Task: estimate the ML-GGA-PBEsol result for SrLa2 (space group Fd-3m).
Answer: room-temperature resistivity 83 micro-ohm cm

Q: What does ML-r²SCAN give for hexagonal BaGe3Pb3W6N3 (space group P6_3/mmc)?
A: The room-temperature resistivity is 63 micro-ohm cm.